{"formula": "zircon-type hafnium silicate", "case": "point defect V_Si", "xc": "ML-HSE06", "remark": "further charges may be stable", "charge-state transition level (0/+1) referenced to the VBM [eV]": 1.84}